Task: estimate the ML-r2SCAN+rVV10 result for C14H15FeNO2 (P2_1, #4).
Answer: shear elastic modulus 5.9 GPa

Q: What does ML-r2SCAN+rVV10 with HSE06 band edges give for single-layer SnSe2 on a Mo(100) electrode (remark: this method failed a lab check)?
A: The electron Schottky barrier is 0.29 eV.